Every entry in this file is a machine-learned estimate of what the listed functional would return, not a calculated or measured result. Some random noise has been added.

The predicted complex binding energy (sum of the two neutral formation energies minus that of the neutral pair) for Cl at an interstitial site and one N atom in place of a host O atom side by side in bixbyite Y2O3, using estimated HSE06, is 0.7 eV.
Estimated binding energy (neutral pair relative to its separate neutral parts, positive if bound) for the first-neighbour pair formed by the Cl_S substitutional defect and an adsorbed Na atom in monolayer WS2 (estimated HSE06): 1.0 eV.
We report the estimated r2SCAN energy of segregation (dopant at the optimal interface site minus dopant in the semiconductor) for an extra Ru atom between lattice sites sitting between the ZrSi2 (C49) film and the Ge(001) surface (remark: an idealized interface) as -2.76 eV.
Estimated HSE06 | vanadium at a site normally held by Si with Cu at an interstitial site as its nearest neighbour in SiGe, ordered as zinc blende (the real alloy is random) (remark: all defects neutral) | pair binding energy | 1.3 eV
If estimated r2SCAN is used for interstitial N located at the Si(110)/Er boundary (remark: an idealized interface), the resulting dopant segregation energy (best interface site relative to the semiconductor interior, negative if the interface is preferred) is -1.79 eV.
For an extra Fe atom between lattice sites at the Si(110) face beneath a layer of Cu3Se2 (relaxed from COD 9009856) (remark: an idealized interface), the estimated r2SCAN segregation energy (minimum dopant energy over interface sites minus its energy within the semiconductor) is -1.5 eV.
For the C-on-Si substitution at the junction of Y (hcp) and Si(110) (remark: an idealized interface), we find the estimated r2SCAN interface segregation energy to be -0.8 eV.
In the estimated r2SCAN description of the Mg-on-Si substitution at the interface that Si(111) forms with Mo3Ge (remark: an idealized interface), the dopant segregation energy (positive if the dopant prefers the semiconductor interior to every interface site) is about -3.0 eV.
Our estimated HSE06 estimate of the pair dissociation energy (energy needed to split the neutral pair into isolated neutral defects) for the first-neighbour pair formed by an interstitial Zr atom and one S atom in place of a host O atom in polar orthorhombic HfO2 is about 1.2 eV.
Estimated neutral-pair binding energy for the 1NN complex of a single Nb atom replacing Sn with the Sb_Sn substitutional defect in SnO (P4/nmm) (estimated HSE06): 0.0 eV.
We report the estimated HSE06 incremental interstitial binding energy for germanium containing an extra S atom between lattice sites attached to the vacancy-dopant cluster Sb4V (remark: all defects neutral) as 0.2 eV.
Estimated HSE06 puts the pairing energy (isolated neutral defects minus neutral pair, positive if bound) for substitutional Cd and Cl occupying one Ge site in adjacent positions in the Ge lattice at 1.9 eV.
The entry for the Pd(111)/Mo2C(101) (ζ-Fe2N structure) interface with a sheet density of 9.4e14 N atoms per cm² (remark: not checked against measurements) records the estimated r2SCAN interfacial work of separation as 1.78 J/m2.
Modelling interstitial Ti with the P_Al substitutional defect as its nearest neighbour in Al2O3 (R-3c) with estimated HSE06, one finds that the pairing energy (isolated neutral defects minus neutral pair, positive if bound) is about 3.3 eV.
Estimated binding energy for a pair of adjacent defects in bulk 2H-MoS2 comprising a single S vacancy and an interstitial Pt atom (remark: all defects neutral) (estimated HSE06): 2.6 eV.
The short answer is that the estimated r2SCAN segregation energy (minimum dopant energy over interface sites minus its energy within the semiconductor) for the Sc interstitial where amorphous Ti0.8Zr0.2O2 meets Ge(001) (remark: an idealized interface; a learned potential made the glass) is -5.2 eV.
As for C on the O sublattice adjacent to P at a site normally held by O in α-Al2O3, the neutral-pair binding energy (positive when the pair is more stable than its separate neutral parts) with estimated HSE06 comes out at 2.6 eV.
System: Ru(0001) bonded to baddeleyite-type HfO2(-111) with 6.9 atoms/nm² of Zr in between (remark: this method failed a lab check: a work of adhesion's change between two substrates); functional: estimated r2SCAN+rVV10; relaxed work of adhesion: about 2.0 J/m2.
